Surrogate-model predictions

| Compound | Method | Remark | Work of separation [J/m²] |
|---|---|---|---|
| I4/mmm Sr2TiO4(001) on R3c Ag3AsS3(11-20) | ML-estimated r²SCAN+rVV10 | - | 0.6 |
| α-W(110)/monoclinic As₂Te₃(201) junction | ML-estimated r²SCAN+rVV10 | this method failed a lab check: work of separation | 2.7 |
| cubic ScSb(100)/hexagonal WC(10-11) junction | ML-estimated r²SCAN+rVV10 | - | 2.4 |
| α-Ti₃AlC₂(0001)/hexagonal VB₂(10-11) junction | ML-estimated r²SCAN+rVV10 | - | 4.7 |
| Fddd TiGe2(010) on C2/m TaAs2(10-1) | ML-estimated r²SCAN+rVV10 | - | 1.7 |
| cubic BP(110)/orthorhombic Ag₂SiO₃(010) junction | ML-estimated r²SCAN+rVV10 | - | 1.9 |
| cubic LaTe(100)/tetragonal Nb₅Se₄(100) junction | ML-estimated r²SCAN+rVV10 | - | 0.5 |
| Ibam SiSe2(100) on P-3m1 BaMg2Bi2(0001) | ML-estimated r²SCAN+rVV10 | - | 0.2 |